Estimated by a model fitted to DFT

Crystal & Space group & Case & Theory & Remark & Transition level above valence band (+2/+1) [eV] \\
\hline
4H-SiC & P63mc & Sn on C's site next to interstitial C & estimated HSE06 & shallow levels aren't counted & 1.37 \\